Approximate values from a learned model for real and hypothetical materials:

compound, symmetry, system, theory, result
monoclinic Li2ZnGeSeS3, "Cm, #8", at 300 K, ML-r²SCAN, isotopically pure lattice thermal conductivity 9 W/(m K)
orthorhombic Ba3AlP3, "Cmce, #64", at 300 K, ML-r²SCAN, isotopically pure lattice thermal conductivity 1.4 W/(m K)
orthorhombic GdV6InO18, "C2221, #20", at 300 K, ML-r²SCAN, isotopically pure lattice thermal conductivity 1.3 W/(m K)
tetragonal Pr2Be2GeO7, "P-421m, #113", at 300 K, ML-r²SCAN, isotopically pure lattice thermal conductivity 8 W/(m K)
orthorhombic InBi3Se3S3, "Pnnm, #58", at 300 K, ML-r²SCAN, isotopically pure lattice thermal conductivity 0.9 W/(m K)
monoclinic Bi2Ti4S11, "C2/c, #15", at 300 K, ML-r²SCAN, isotopically pure lattice thermal conductivity 1.3 W/(m K)
orthorhombic Zn2MnIO7, "Pcca, #54", -, ML-r²SCAN, mean lattice thermal conductivity with one isotope of each element at 300 K by the Boltzmann equation in r2SCAN 2.8 W/(m K)
cubic NaAg3HfS4, "P-43m, #215", -, ML-r²SCAN, mean lattice thermal conductivity with one isotope of each element at 300 K by the Boltzmann equation in r2SCAN 0.7 W/(m K)
monoclinic Sb2SSe2, "C2/m, #12", -, ML-r²SCAN+rVV10, mean lattice thermal conductivity with one isotope of each element at 300 K by the Boltzmann equation in r2SCAN 1.3 W/(m K)
monoclinic Ca2MgPN, "P21/m, #11", at 300 K, ML-r²SCAN, isotopically pure lattice thermal conductivity 5 W/(m K)
Ra3NbSb3O, P312, -, ML-r²SCAN+rVV10, mean lattice thermal conductivity with one isotope of each element at 300 K by the Boltzmann equation in r2SCAN 1.5 W/(m K)
MgIn2S4, P-1, temperature: 300, ML-r²SCAN, mean lattice thermal conductivity with one isotope of each element at 300 K by the Boltzmann equation in r2SCAN 4 W/(m K)
ZrW2N4, Pbcn, temperature: 300, ML-r²SCAN, mean lattice thermal conductivity with one isotope of each element at 300 K by the Boltzmann equation in r2SCAN 28 W/(m K)
monoclinic Sc3WN5, "C2/m, #12", -, ML-r²SCAN, mean lattice thermal conductivity with one isotope of each element at 300 K by the Boltzmann equation in r2SCAN 10 W/(m K)
HgSr7O8, Cmc21, temperature: 300, ML-r²SCAN, mean lattice thermal conductivity with one isotope of each element at 300 K by the Boltzmann equation in r2SCAN 3.0 W/(m K)
monoclinic K2CeAcSe4, "P2/m, #10", at 300 K, ML-r²SCAN+rVV10, isotopically pure lattice thermal conductivity 2.9 W/(m K)
trigonal RbAs3O8, "P-3, #147", -, ML-r²SCAN, mean lattice thermal conductivity with one isotope of each element at 300 K by the Boltzmann equation in r2SCAN 2.7 W/(m K)
rhombohedral Gd3ScO6, "R-3, #148", at 300 K, ML-r²SCAN, isotopically pure lattice thermal conductivity 10 W/(m K)
orthorhombic Ba3B2O6, "P212121, #19", -, ML-r²SCAN, mean lattice thermal conductivity with one isotope of each element at 300 K by the Boltzmann equation in r2SCAN 0.9 W/(m K)
tetragonal Ba6ZnCdF16, "I4/mmm, #139", at 300 K, ML-r²SCAN, isotopically pure lattice thermal conductivity 1.4 W/(m K)
Ag5GaBr8, I-4m2, at 300 K, ML-r²SCAN+rVV10, isotopically pure lattice thermal conductivity 0.24 W/(m K)
orthorhombic SrCo2O4, "Pnma, #62", -, ML-r²SCAN, mean lattice thermal conductivity with one isotope of each element at 300 K by the Boltzmann equation in r2SCAN 25 W/(m K)
tetragonal LaYO2Po, "I4mm, #107", at 300 K, ML-r²SCAN, isotopically pure lattice thermal conductivity 5 W/(m K)
triclinic Ba2Ta4BiSb3O18, "P-1, #2", -, ML-r²SCAN, mean lattice thermal conductivity with one isotope of each element at 300 K by the Boltzmann equation in r2SCAN 1.3 W/(m K)